To the reader: each result here is what a machine-learned model estimates the named functional would give, not a calculation or measurement. Some random noise has been added.

Note that the surrogate r²SCAN interface segregation energy for a substitutional Sn atom at the junction of TiAl2 and Si(111) (remark: an idealized interface) is -0.8 eV.
The surrogate r²SCAN number for the work of separation after relaxation of Pb(001) on TaN-terminated ε-TaN-structured TaN(11-21) with Cr at a coverage of 0.44 ML where the two meet (remark: not checked against measurements) is 1.41 J m-2.
Next is Cu on Si's site next to Y on Si's site in diamond cubic Si (Fd-3m), where surrogate HSE06 puts the binding energy (positive if they attract) (between neutral defects) at 2.17 eV.
As for the Cd–vacancy pair in Si, the binding energy E<sub>b</sub> (isolated defects minus complex) for neutral pair from neutral constituents with surrogate HSE06 comes out at 2.8 eV.
With the surrogate HSE06 functional, the total binding energy (energy released on assembling the neutral cluster from isolated neutral defects) for a single Al2N2V defect in germanium works out to about 3.8 eV.
Surrogate r²SCAN+rVV10 impurity-modified work of separation for the Sn(100)/Ti-terminated Ti2GaC(0001) interface with H impurities at 8.2e14 cm⁻² (remark: this method has passed no lab check, and failed one on pairs that react): 1.6 J m-2.
The surrogate HSE06 number for the pair binding energy for neutral pair from neutral constituents (positive if bound) of substitutional iron next to substitutional ruthenium in Si is 1.05 eV.
